Neural-network predictions (not first-principles results)

ML-r²SCAN+D4 predicts that monoclinic germanium ditelluride (GeTe2) (P21/c) (remark: without LO-TO splitting) has a highest zone-center phonon of 249 cm-1.
ML-DFT-r2SCAN predicts that hexagonal Ga2Cu4Hf3 (P-62m) (remark: without LO-TO splitting) has a highest zone-center phonon of 254 cm-1.
ML-DFT-r2SCAN gives MgSe (F-43m) (remark: without LO-TO splitting) a highest zone-center phonon of 274 cm-1.
ML-DFT-r2SCAN predicts that monoclinic AgTaP2O8 (C2/m) (remark: without LO-TO splitting) has a highest zone-center phonon of 1277 cm-1.
ML-DFT-r2SCAN gives triclinic SbO5Te (P-1) (remark: without LO-TO splitting) a highest zone-center phonon of 833 cm-1.
ML-DFT-r2SCAN gives tetragonal NaRbSe2O7 (I41/a) (remark: without LO-TO splitting) a highest zone-center phonon of 950 cm-1.
ML-DFT-HSE06 gives tetragonal Ga9LuTl8Cs2Ge10O40 (P-4) (remark: without LO-TO splitting) a highest zone-center phonon of 916 cm-1.
ML-DFT-HSE06 predicts that monoclinic MoCu3O6 (C2/c) (remark: without LO-TO splitting) has a highest zone-center phonon of 901 cm-1.
ML-DFT-r2SCAN predicts that triclinic FeZr18AsC9O7 (P1) (remark: without LO-TO splitting) has a highest zone-center phonon of 614 cm-1.
ML-r²SCAN+rVV10 predicts that triclinic USc2K3S6 (P-1) (remark: without LO-TO splitting) has a highest zone-center phonon of 316 cm-1.
ML-r²SCAN+U predicts that monoclinic SrUO8Te2 (C2/m) (remark: without LO-TO splitting) has a highest zone-center phonon of 855 cm-1.
ML-DFT-r2SCAN gives orthorhombic Cu4Ge3MoO13 (P21212) (remark: without LO-TO splitting) a highest zone-center phonon of 951 cm-1.
ML-r²SCANh predicts that orthorhombic ordered InSb0.25P0.75 (Amm2) (remark: without LO-TO splitting) has a highest zone-center phonon of 327 cm-1.
ML-DFT-r2SCAN gives triclinic CsSbO5H4 (P-1) (remark: without LO-TO splitting) a highest zone-center phonon of 3761 cm-1.
ML-DFT-r2SCAN predicts that Ba5Gd8Cu4O21 (I4/m) (remark: without LO-TO splitting) has a highest zone-center phonon of 602 cm-1.
ML-r²SCAN+U gives tetragonal MnClO4 (I41md) (remark: without LO-TO splitting) a highest zone-center phonon of 1008 cm-1.
ML-r²SCAN+U predicts that rhombohedral Co3MgBiO8 (R-3m) (remark: without LO-TO splitting) has a highest zone-center phonon of 655 cm-1.
ML-r²SCAN+rVV10 gives monoclinic Fe5Mg2BaRb2Te9 (Pc) (remark: without LO-TO splitting) a highest zone-center phonon of 286 cm-1.
ML-DFT-r2SCAN predicts that La4Bi3Te3As (P-3m1) (remark: without LO-TO splitting) has a highest zone-center phonon of 165 cm-1.
ML-DFT-r2SCAN gives rhombohedral Ru2Al2Ti2O11 (R3c) (remark: without LO-TO splitting) a highest zone-center phonon of 812 cm-1.
ML-DFT-r2SCAN predicts that tetragonal AgAsOSe (P4/nmm) (remark: without LO-TO splitting) has a highest zone-center phonon of 547 cm-1.
ML-DFT-r2SCAN predicts that monoclinic RhPtLiO4 (P2/m) (remark: without LO-TO splitting) has a highest zone-center phonon of 599 cm-1.
ML-DFT-r2SCAN predicts that triclinic Hg2NiFr3F9 (P-1) (remark: without LO-TO splitting) has a highest zone-center phonon of 457 cm-1.
ML-DFT-r2SCAN gives monoclinic AlCsS2 (C2/c) (remark: without LO-TO splitting) a highest zone-center phonon of 505 cm-1.